Surrogate-model predictions

ML-r2SCAN run on SiC (F-43m), vacancy-mediated copper diffusion, 3C, on Si's site, paired with a vacancy of Si, charge 0 finished: migration barrier = 3.91 eV
ML-predicted HSE06 hybrid DFT run on m-hafnia, complex formed by As replacing Hf and an interstitial vanadium atom (remark: shallow levels aren't counted) finished: ε(−4/−3) − E_v = 5.43 eV
surrogate HSE06 run on ZrO2, interstitial Cr atom in charge state +3, tetragonal finished: diffusion barrier = 2.4 eV
ML-predicted HSE06 run on bixbyite In2O3, tin substituting for indium next to substitutional tantalum on the indium sublattice finished: complex binding energy for total charge +3 = -0.63 eV
ML-predicted HSE06 run on quartz (SiO2) (P3221), Zn substituting for Si next to a Cr atom at an interstitial site (remark: shallow levels aren't counted) finished: position of the +2/+1 level above the VBM = 0.18 eV
ML-HSE06 run on wurtzite GaN (P63mc), nearest-neighbour configuration of Be at an interstitial site and the Fe_i defect (remark: shallow levels aren't counted) finished: location of ε(+2/+1) above the valence band edge = 3.08 eV
ML-predicted HSE06 run on molybdenite (MoS2) (P63/mmc), complex of a La_Mo substitution and a Zr_Mo substitution finished: binding energy (positive if they attract) (La_Mo(+1) + Zr_Mo(-2) → La_Mo–Zr_Mo(-1)) = 1.12 eV
ML-predicted HSE06 run on alpha-Al2O3, Lu on Al's site next to Lu on Al's site (remark: shallow levels aren't counted) finished: +1/0 level relative to the VBM = 0.56 eV
ML-HSE06 run on β-Ga2O3, Mo substituting for Ga paired with S on the O sublattice at nearest-neighbour distance finished: Fermi-level-dependent binding energy at the conduction band's bottom = 0.06 eV
ML-estimated HSE06 run on wurtzite AlN, Ge substituting for Al next to substitutional Sr on the Al sublattice finished: binding energy (attraction positive) for Ge_Al(+1) + Sr_Al(0) → Ge_Al–Sr_Al(+1) = 0.27 eV
ML-predicted r2SCAN run on GaAs (F-43m), vacancy-mediated carbon diffusion, zinc-blende, on As's site, paired with a vacancy of As, charge +2 finished: diffusion barrier = 2.33 eV
ML-estimated HSE06 run on rutile TiO2, complex of Ba substituting for Ti and the W_Ti substitutional defect at nearest-neighbour separation finished: binding energy evaluated at mid-gap = 0.36 eV
estimated HSE06 run on diamond, Zn atom occupying a C site next to a C_i interstitial finished: binding energy (attraction positive) for Zn_C(-1) + C_i(0) → Zn_C–C_i(-1) = 3.36 eV
ML-estimated HSE06 run on rhombohedral LaAlO3 (R-3c), Zn-on-Al substitution adjacent to Br on the O sublattice (remark: shallow levels aren't counted) finished: +4/+2 charge-state transition energy above the VBM = 0.28 eV